A fitted model's guesses for real and hypothetical materials (not calculations):

ML-r2SCAN predicts that Y₃Mg₆Zn₁₂Se₄S₂ (P6/mmm, #191) has a shear wave velocity of 2.74 km/s. ML-r2SCAN predicts that Ca₄MgCdCu₆P₈ (P4̄m2, #115) has a shear wave velocity of 3.01 km/s. ML-r2SCAN+rVV10 gives Y₄AsTe₂S (P2/m, #10) a shear wave velocity of 2.84 km/s. ML-r2SCAN predicts that Ba₄SmPu₃Ni₄S₁₂ (Cmcm, #63) has a shear wave velocity of 2.35 km/s. ML-r2SCAN gives SrCa5Si6 (R-3m) a shear wave velocity of 3.82 km/s. ML-r2SCAN predicts that Ni3PtGe4 (Pm) has a shear wave velocity of 2.62 km/s. ML-r2SCAN predicts that MgTiPtIn (P4mm, #99) has a shear wave velocity of 2.29 km/s. ML-r2SCAN gives Sr2InZrO6 (P21/c) a shear wave velocity of 3.16 km/s. ML-r2SCAN predicts that Sc₈Ti (I4/mmm, #139) has a shear wave velocity of 2.83 km/s. ML-r2SCAN+rVV10 predicts that Ge₁₂H₁₆FeN₂O₈ (C2/m, #12) has a shear wave velocity of 1.77 km/s. ML-r2SCAN gives Zn2CuAl7 (P-4m2) a shear wave velocity of 3.07 km/s. ML-r2SCAN predicts that YCuS2 (P2/m) has a shear wave velocity of 2.91 km/s. ML-r2SCAN predicts that Pd₂CrAl (I4̄m2, #119) has a shear wave velocity of 2.74 km/s. ML-r2SCAN gives CaSi₆ (Cmcm, #63) a shear wave velocity of 4.54 km/s. ML-r2SCAN predicts that Ge5RuZn4 (P4/mmm) has a shear wave velocity of 2.08 km/s. ML-r2SCAN predicts that Li₄Al (I4/m, #87) has a shear wave velocity of 3.52 km/s.